Estimates for ideal, clean interfaces

{"formula": "I41/a AgTcO4(101) on I-42d ZnCN2(110)", "xc": "ML-estimated r2SCAN+rVV10", "work of separation W_sep [J/m2]": 0.8}
{"formula": "orthorhombic perovskite YScO3(001)/cubic BP(110) junction", "xc": "ML-estimated r2SCAN+rVV10", "work of separation W_sep [J/m2]": 2.1}